Estimates, from a fitted model

For each compound: ML-estimated fundamental gap [electron volts]; ML-estimated Young's modulus [GPa]; ML-estimated θ_D [K]
Al₀.₃Ga₀.₇CuSeS = 2.3 86 300
LaZnPSe = 1.2 91 290
SmSbPd = 0.22 108 260
Rb₂CoGe₃Se₈ = 1.8 28.9 170
K₃Bi₀.₉Gd₀.₁Se₃ = 1.6 23.2 160
CsSbSe₁.₈O₀.₂ = 1.6 20.8 120
NaGeFeO₄ = 2.6 88 440
Pd₀.₉₅Co₀.₀₅O = 0.9 111 330
LiCa₀.₀₂Zn₀.₉₈As = 1.5 106 380
RbNbS2O7 = 3.8 42.8 280
K3In1.5Ga0.5As3 = 1.1 31.4 190
Cs2Co3Se4 = 1.2 33.5 160
PrCaAsO = 1.8 105 320
Cs₂Sn₃(AsS₅)₂ = 2.4 29.6 190
Al₀.₉₈Ga₀.₀₂AgTe₂ = 2.2 46.4 190
MnH6S0.75Te0.25O6 = 4.5 40.1 360
K6Ta0.2Nb3.8S25 = 2.0 28.4 220
KPrCdO₃ (Cmcm) = 3.5 95 320
Co₀.₇₁Ni₀.₂₉TiO₃ = 2.2 201 570
PSCl = 3.1 19.1 190
Cs₃Bi₁.₈₈Sb₀.₁₂Br₉ = 2.6 17.8 120
Ga₀.₂₅Al₀.₇₅Sb = 1.3 76 290
AlRuS (P2₁/c) = 1.0 184 410
Nb₁.₉₈Ta₀.₀₂Cd₂O₇ = 3.5 172 420
LaNbW₂O₈ = 1.3 182 400
Cs₃NdSb₆Te₄ = 0.74 30.3 140
Sc1.1Cu1.13Se1.87 = 1.2 86 270
Ba₆Ag₄.₂₇Sn₂.₇₃S₁₆ = 2.2 56 230
Tm(SbS2)2 = 1.3 50 230
Cu₂O₀.₈₇N₀.₁₃ = 2.3 26.8 180
K₂La₁.₈₄Pr₀.₁₆Ti₃O₁₀ = 3.4 166 490
Mg₂GdGaSe₅ = 2.3 64 250